Properties predicted by machine learning for materials that may not exist (not simulated directly):

- monolayer MoS2 on a NiSi2(111) electrode: ML-r²SCAN+rVV10 with HSE06 band edges (remark: this method failed a lab check) electron barrier 0.50 eV
- V3Pt on β-Ga2O3(100): ML-r²SCAN with HSE06 band edges (remark: this method failed a lab check) electron barrier 0.29 eV
- tellurium dioxide (TeO2) (space group P4_2/mbc), (110) face, from the bulk band edges: ML-DFT-HSE06 ionization energy 6.79 eV
- Ni2 P4 Pd3 Rh3 (space group Amm2), (031) face: ML-DFT-r2SCAN work function 4.89 eV
- monolayer Sb2Te3 on Pd(110): ML-r²SCAN+rVV10 unrelaxed work of separation 2.59 J/m²
- SbAsO3 (2L): ML-r²SCAN+rVV10 (remark: this method failed a lab check) work of separation 0.358 J/m²
- melt-quenched amorphous Si0.49Mg0.37Sc0.14O1.56: ML-DFT-r2SCAN (remark: a learned potential made the glass) estimated gap with tail states 4.34 eV
- cubic SnTe(110) on double perovskite Ca3WO6(010): ML-r²SCAN+rVV10 (remark: this method failed a lab check) work of separation 0.71 J/m²
- cubic KCl(110) deposited on orthorhombic Ag3AsS4(100): ML-r²SCAN+rVV10 with HSE06 band edges valence offset (film less substrate) -2.01 eV
- ordered Ba1.75Sr0.25Pd (space group Cmc2_1): ML-DFT-r2SCAN bulk modulus 17.0 GPa
- melt-quenched amorphous In34S32Y34: ML-r²SCAN+rVV10 (remark: a learned potential made the glass) Young's modulus 56 GPa
- Mn1 Pt1 Si1 (space group F-43m): ML-DFT-r2SCAN estimated band gap 0.00 eV